Output of a DFT surrogate for known or invented materials (not simulated directly).

rhombohedral Ni1 O2 Rh1 (No. 160) / ML-r²SCAN+rVV10 / plasma energy ħω_p 4.2 eV
orthorhombic F5 Ga2 Zr2 (No. 63) / ML-r²SCAN / plasma energy ħω_p 2.9 eV
tetragonal Bi1 La4 Te2 (No. 122) / ML-r²SCAN+rVV10 / plasma energy ħω_p 1.8 eV
tetragonal Ba2 Bi3 O2 Sr4 (No. 139) / ML-r²SCAN / plasma energy ħω_p 1.8 eV
hexagonal P4 Rh6 Zr1 (No. 187) / ML-r²SCAN / plasma energy ħω_p 2.7 eV
orthorhombic Al3 Cu2 Mg8 (No. 65) / ML-r²SCAN / plasma energy ħω_p 5.3 eV
monoclinic Ba10 La5 P12 Sr15 Te18 (No. 12) / ML-r²SCAN+rVV10 / plasma energy ħω_p 0.8 eV
monoclinic Ba2 Ga2 Pt3 (No. 12) / ML-r²SCAN / plasma energy ħω_p 3.4 eV
Fe2Ir3Zn (Cmmm) / ML-r²SCAN / plasma energy ħω_p 4.0 eV
tetragonal Ir1 Mo1 (No. 123) / ML-r²SCAN / plasma energy ħω_p 7.8 eV
tetragonal Ba3 Cu3 Ni7 Sn3 Ti1 (No. 82) / ML-r²SCAN / plasma energy ħω_p 2.5 eV
monoclinic Cu5 Mn4 (No. 12) / ML-r²SCAN / plasma energy ħω_p 4.1 eV